Task: estimate the ML-r2SCAN+rVV10 result for amorphous Zn<sub>0.55</sub>Sn<sub>0.37</sub>Ga<sub>0.08</sub>O<sub>x</sub> (remark: a learned potential made the glass).
Answer: density 6.09 g/cm³

Task: estimate the ML-r2SCAN result for MoRh<sub>3</sub>Si<sub>4</sub>(210) in Pnma.
Answer: work function 4.73 eV

Task: estimate the ML-HSE06 result for BaLaAlO4 in Cmcm.
Answer: formation energy -3.22 eV per atom

Task: estimate the ML-r2SCAN result for amorphous Y<sub>0.83</sub>Ta<sub>0.17</sub>O<sub>x</sub> (remark: a learned potential made the glass).
Answer: static dielectric constant 19.5